amorphous Hf0.57La0.22Al0.21O1.78 | ML-r2SCAN+rVV10 (remark: a learned potential made the glass) | mass density: 7.62 g/cc
amorphous Al0.66Pb0.34O1.33 | ML-r2SCAN+rVV10 (remark: a learned potential made the glass) | mass density: 5.35 g/cc
amorphous Fe0.57P0.31Zr0.09W0.03 | ML-r2SCAN (remark: a learned potential made the glass) | mass density: 7.08 g/cc
amorphous Nb0.42Ti0.3Ba0.28O1.93 | ML-r2SCAN+rVV10 (remark: a learned potential made the glass) | mass density: 4.65 g/cc
amorphous C58Nb36Zr6 oxide | ML-r2SCAN+rVV10 (remark: a learned potential made the glass) | mass density: 3.55 g/cc
amorphous Si56Mg34B10 oxide | ML-r2SCAN+rVV10 (remark: a learned potential made the glass) | mass density: 2.53 g/cc
amorphous Se0.72Ge0.15P0.08Te0.05 | ML-r2SCAN+rVV10 (remark: a learned potential made the glass) | mass density: 4.17 g/cc
amorphous Al0.41B0.32Zr0.27 | ML-r2SCAN (remark: a learned potential made the glass) | mass density: 4.50 g/cc
amorphous Ti47Zr17W21Ca15 | ML-r2SCAN (remark: a learned potential made the glass) | mass density: 6.53 g/cc
amorphous Al0.57Na0.43O1.07 | ML-r2SCAN+rVV10 (remark: a learned potential made the glass) | mass density: 2.64 g/cc
amorphous Ga0.96W0.04Ox | ML-r2SCAN+rVV10 (remark: a learned potential made the glass) | mass density: 5.34 g/cc
amorphous Si0.54B0.32Mg0.14O1.7 | ML-r2SCAN+rVV10 (remark: a learned potential made the glass) | mass density: 2.21 g/cc
amorphous Ta0.82La0.15Al0.03Ox | ML-r2SCAN+rVV10 (remark: a learned potential made the glass) | mass density: 7.35 g/cc
amorphous aluminum silicon oxynitride (Si/(Al+Si) = 0.21, N/(N+O) = 0.48) | ML-r2SCAN+rVV10 (remark: a learned potential made the glass) | mass density: 3.07 g/cc
amorphous Si0.55Ti0.35Zr0.1Ox | ML-r2SCAN+rVV10 (remark: a learned potential made the glass) | mass density: 2.95 g/cc
amorphous Ta0.47Ni0.31B0.22 | ML-r2SCAN (remark: a learned potential made the glass) | mass density: 13.43 g/cc